Machine-learning estimates, not calculations

| compound | system | method | energy gain upon Al_Hf(0) + P_Hf(+1) → Al_Hf–P_Hf(+1) [eV] |
|---|---|---|---|
| polar orthorhombic HfO2 | 1NN complex of the P_Hf substitutional defect with one Al atom in place of a host Hf atom | ML-predicted HSE06 | 0.6 |